Estimates for ideal, clean interfaces

## orthorhombic P2O5(100)/rhombohedral SbI3(10-11) stack
ML-r2SCAN+rVV10 results
work of separation (WoS): 0.2 J m⁻²

## tetragonal Nb5Se4(110)/L12 ScRh3(100) stack
ML-r2SCAN+rVV10 results
work of separation (WoS): 2.7 J m⁻²

## Fe(110) on V2C(111) (ζ-Fe2N structure)
ML-r2SCAN+rVV10 results
remark: this method has passed no lab check, and failed one on pairs that react
interfacial cleavage energy: 4.3 J m⁻²

## cubic LaTe(100)/rhombohedral MgCN2(01-12) stack
ML-r2SCAN+rVV10 results
remark: this method failed a lab check: work of separation
work of separation (WoS): 0.7 J m⁻²

## CrSi2-type TaGe2(10-11)/orthorhombic BiVO4(010) stack
ML-r2SCAN+rVV10 results
remark: this method failed a lab check: work of separation
work of separation (WoS): 0.9 J m⁻²

## P21/m ZrSe3(101) on Pnma CuSbS2(001)
ML-r2SCAN+rVV10 results
work of separation (WoS): 0.4 J m⁻²

## I4/m Ti5Se4(110) on Pm-3m NdCd(100)
ML-r2SCAN+rVV10 results
work of separation (WoS): 1.7 J m⁻²

## tetragonal TiAl3(001)/cubic GaN(110) stack
ML-r2SCAN+rVV10 results
remark: this method failed a lab check: work of separation
work of separation (WoS): 2.5 J m⁻²

## tetragonal TaRu(110)/H-phase Ti2AlN(0001) stack
ML-r2SCAN+rVV10 results
work of separation (WoS): 5.4 J m⁻²

## Fd-3m NdPt2(110) on Fm-3m Li3Sb(110)
ML-r2SCAN+rVV10 results
remark: this method failed a lab check: work of separation
work of separation (WoS): 1.9 J m⁻²

## tetragonal Zr2Ni(110)/monoclinic NbAs2(10-1) stack
ML-r2SCAN+rVV10 results
work of separation (WoS): 3.3 J m⁻²

## NaCl-type TbAs(100)/hexagonal KSnAs(10-10) stack
ML-r2SCAN+rVV10 results
remark: this method failed a lab check: work of separation
work of separation (WoS): 0.7 J m⁻²

## B35 CoSn(20-21)/MgCu2-type ZrW2(111) stack
ML-r2SCAN+rVV10 results
work of separation (WoS): 4.2 J m⁻²

## L12 TmIn3(110)/tetragonal WSi2(001) stack
ML-r2SCAN+rVV10 results
work of separation (WoS): 2.4 J m⁻²

## cubic LaSe(100)/cubic RuAl(110) stack
ML-r2SCAN+rVV10 results
work of separation (WoS): 2.3 J m⁻²

## cubic LaSn3(100)/face-centered cubic Rh(110) stack
ML-r2SCAN+rVV10 results
work of separation (WoS): 3.8 J m⁻²

## cubic ScPt3(110)/cubic SrHg(110) stack
ML-r2SCAN+rVV10 results
work of separation (WoS): 3.4 J m⁻²

## face-centered cubic Th(111)/tetragonal Zr5Te4(110) stack
ML-r2SCAN+rVV10 results
work of separation (WoS): 1.6 J m⁻²

## orthorhombic YFeO3(100)/cubic GaN(110) stack
ML-r2SCAN+rVV10 results
work of separation (WoS): 2.1 J m⁻²

## Im-3m Mo(100) on Cmcm ZrSi(010)
ML-r2SCAN+rVV10 results
work of separation (WoS): 4.2 J m⁻²

## rhombohedral RbDyO2(10-14)/hexagonal WS2(0001) stack
ML-r2SCAN+rVV10 results
work of separation (WoS): 0.4 J m⁻²

## Al(001) in contact with B-ended aluminium diboride-type YB2(0001)
ML-r2SCAN+rVV10 results
remark: this method has passed no lab check, and failed one on pairs that react
interfacial cleavage energy: 4 J m⁻²

## C2/m Hf2Te(100) on P42/n Nb3Si(110)
ML-r2SCAN+rVV10 results
work of separation (WoS): 3 J m⁻²

## monoclinic ZrTe3(001)/cubic AlAs(110) stack
ML-r2SCAN+rVV10 results
remark: this method failed a lab check: work of separation
work of separation (WoS): 0.4 J m⁻²